# Properties predicted by machine learning for materials that may not exist (not simulated directly)

[ML-DFT (r2SCAN)] V9Cd2In2C6 (#155), neutral carbon-site vacancy (v_C), C-rich growth conditions: defect formation energy = 2.12 eV
[ML-DFT (r2SCAN)] Sr2MgRhO6 (#87), neutral magnesium-site vacancy (V_Mg), Mg-rich growth conditions: defect formation energy = 8.24 eV
[ML-DFT (r2SCAN)] BaSrZrO4 (#139), neutral oxygen-site vacancy (V_O), O-rich growth conditions: defect formation energy = 6.61 eV
[ML-r2SCAN+rVV10] Rb2AlAgSe3 (#122), neutral silver-site vacancy (V_Ag), Ag-rich growth conditions: defect formation energy = 0.62 eV
[ML-r2SCAN+U] MnLa2TeO7 (#2), neutral tellurium-site vacancy (V_Te), Te-rich growth conditions: defect formation energy = 4.46 eV
[ML-DFT (r2SCAN)] Ca3SeS2 (P-3m1), neutral Se vacancy, Se-rich: defect formation energy = 5.07 eV
[ML-r2SCAN+rVV10] SiS2 (#14), neutral silicon-site vacancy (V_Si), Si-rich growth conditions: defect formation energy = 4.14 eV
[ML-DFT (r2SCAN)] Ag2TaO2(AsO4) (#2), neutral silver-site vacancy (V_Ag), Ag-rich growth conditions: defect formation energy = 1.01 eV
[ML-DFT (r2SCAN)] Y12ZrAl3Ag8 (#42), neutral yttrium-site vacancy (V_Y), Y-rich growth conditions: defect formation energy = 1.66 eV
[ML-r2SCAN+U] Bi2FeO5 (#36), neutral oxygen-site vacancy (V_O), O-rich growth conditions: defect formation energy = 0.76 eV
[ML-r2SCAN+U] FeMn2O2(CoO4)2 (P21/c), neutral Fe vacancy, Fe-rich: defect formation energy = 7.25 eV
[ML-r2SCAN+rVV10] In5Sb3S3 (#8), neutral sulfur-site vacancy (V_S), S-rich growth conditions: defect formation energy = 2.14 eV
[ML-DFT (r2SCAN)] TiSi2 (#63), neutral silicon-site vacancy (V_Si), Si-rich growth conditions: defect formation energy = 1.15 eV
[ML-DFT (r2SCAN)] KBa2Nb3O9 (#164), neutral oxygen-site vacancy (V_O), O-rich growth conditions: defect formation energy = 6.72 eV
[ML-DFT (r2SCAN)] Bi2Sc4O9 (#55), neutral bismuth-site vacancy (V_Bi), Bi-rich growth conditions: defect formation energy = 6.20 eV
[ML-r2SCAN+rVV10] HfCoCuSn (#216), neutral cobalt-site vacancy (V_Co), Co-rich growth conditions: defect formation energy = 0.31 eV
[ML-DFT (r2SCAN)] In3AlAs4 (P-43m), neutral In vacancy, In-rich: defect formation energy = 3.95 eV
[ML-DFT (r2SCAN)] Mn5SiLi2 (#140), neutral silicon-site vacancy (V_Si), Si-rich growth conditions: defect formation energy = 3.00 eV
[ML-DFT (r2SCAN)] AcPaC2 (#166), neutral actinium-site vacancy (V_Ac), Ac-rich growth conditions: defect formation energy = 3.28 eV
[ML-r2SCAN+U] Ni2GeO4 (#62), neutral oxygen-site vacancy (V_O), O-rich growth conditions: defect formation energy = 3.74 eV
[ML-DFT (r2SCAN)] CaRh3As2 (#12), neutral calcium-site vacancy (V_Ca), Ca-rich growth conditions: defect formation energy = 3.66 eV
[ML-DFT (r2SCAN)] Ba2InH2 (#139), neutral barium-site vacancy (V_Ba), Ba-rich growth conditions: defect formation energy = 2.43 eV
[ML-DFT (r2SCAN)] AlGa3Ag2Au18 (#139), neutral gold-site vacancy (V_Au), Au-rich growth conditions: defect formation energy = 0.14 eV
[ML-DFT (r2SCAN)] GeN2 (#58), neutral nitrogen-site vacancy (V_N), N-rich growth conditions: defect formation energy = 1.63 eV
[ML-r2SCAN+rVV10] NbSbO4 (#15), neutral oxygen-site vacancy (V_O), O-rich growth conditions: defect formation energy = 4.53 eV
[ML-DFT (r2SCAN)] Mg2Cu4AsPSe8 (Pmn21), neutral As vacancy, As-rich: defect formation energy = 1.98 eV
[ML-r2SCAN+rVV10] Y4ZrN4F2 (P-3m1), neutral N vacancy, N-rich: defect formation energy = 4.48 eV
[ML-DFT (r2SCAN)] Ca2CuFeO3S (#129), neutral oxygen-site vacancy (V_O), O-rich growth conditions: defect formation energy = 4.44 eV
[ML-DFT (r2SCAN)] Sc3TiRh4 (#123), neutral scandium-site vacancy (V_Sc), Sc-rich growth conditions: defect formation energy = 2.63 eV
[ML-r2SCAN+rVV10] ordered Zn0.2Cd0.8Se (#160), neutral zinc-site vacancy (V_Zn), Zn-rich growth conditions: defect formation energy = 3.56 eV
[ML-r2SCAN+rVV10] C7H9N3S (#14), neutral carbon-site vacancy (V_C), C-rich growth conditions: defect formation energy = 0.23 eV
[ML-DFT (r2SCAN)] Mg3TiO5 (#63), neutral oxygen-site vacancy (V_O), O-rich growth conditions: defect formation energy = 6.18 eV